Estimates for ideal, clean interfaces

{"compound": "TmMg(100) deposited on Ba2ZnO3(001)", "method": "ML-predicted r2SCAN+rVV10", "remark": "this method failed a lab check: work of separation", "interfacial work of separation [J/m^2]": 1.5}